{"formula": "Ca2ScMoO", "sg": "P4/mmm", "xc": "ML-r2SCAN", "width of the energy range where the principal components of Re ε differ in sign [eV]": 0.000}
{"formula": "DyV6Zn6", "sg": "Pmna", "xc": "ML-r2SCAN", "width of the energy range where the principal components of Re ε differ in sign [eV]": 0.000}
{"formula": "CoNi2CuN", "sg": "P4/mmm", "xc": "ML-r2SCAN", "width of the energy range where the principal components of Re ε differ in sign [eV]": 0.000}
{"formula": "MgRu5Au2", "sg": "No. 123", "xc": "ML-r2SCAN", "width of the energy range where the principal components of Re ε differ in sign [eV]": 0.000}
{"formula": "Hf4Ir3Au", "sg": "No. 6", "xc": "ML-r2SCAN", "width of the energy range where the principal components of Re ε differ in sign [eV]": 0.000}
{"formula": "LaSc2Co3Cu2SiSn3", "sg": "No. 166", "xc": "ML-r2SCAN", "width of the energy range where the principal components of Re ε differ in sign [eV]": 0.000}
{"formula": "LiMn3Ga6Si2Pd12", "sg": "No. 123", "xc": "ML-r2SCAN", "width of the energy range where the principal components of Re ε differ in sign [eV]": 0.000}
{"formula": "Y6NAu3S2", "sg": "No. 139", "xc": "ML-r2SCAN", "width of the energy range where the principal components of Re ε differ in sign [eV]": 0.000}